Machine-learning estimates, not calculations

Within ML-estimated r2SCAN+rVV10, MgSc2S4(100) covered by Nb3Te4(10-10) (remark: this method failed a lab check: work of separation) is found to have a work of separation of 0.89 J/m².
Within ML-estimated r2SCAN+rVV10, C2/m Ti8Se3(001) on P63/mmc BN(0001) (remark: this method failed a lab check: work of separation) is found to have a work of separation of 0.62 J/m².
Within ML-estimated r2SCAN+rVV10, NiAs(10-10) covered by FePt(100) is found to have a work of separation of 2.87 J/m².
Ti(0001) covered by HfTe3(001) was studied in ML-estimated r2SCAN+rVV10, where its work of separation equals 2.22 J/m².
TiGa3(001) covered by Sn(100) was studied in ML-estimated r2SCAN+rVV10, where its work of separation equals 1.89 J/m².
Within ML-estimated r2SCAN+rVV10, Pm-3m FeNi3(100) on I4/mcm Ta2Si(101) is found to have a work of separation of 4.7 J/m².
Within ML-estimated r2SCAN+rVV10, the antifluorite-type Na2O(111)/Ru(0001) interface (remark: this method failed a lab check: a work of adhesion's change between two substrates) is found to have a work of separation of 0.76 J/m².
Within ML-estimated r2SCAN+rVV10, I4/mmm MoSi2(101) on Fm-3m PbTe(110) (remark: this method failed a lab check: work of separation) is found to have a work of separation of 1 J/m².
Within ML-estimated r2SCAN+rVV10, CuGaS2(101) covered by SrS2(100) is found to have a work of separation of 0.84 J/m².
Within ML-estimated r2SCAN+rVV10, MgSe(100) covered by NiB(111) (remark: this method failed a lab check: work of separation) is found to have a work of separation of 0.54 J/m².
Within ML-estimated r2SCAN+rVV10, LaCd(110) covered by NdPt2(110) is found to have a work of separation of 2.88 J/m².
RuO2(101) covered by HfB12(111) was studied in ML-estimated r2SCAN+rVV10, where its work of separation equals 4.1 J/m².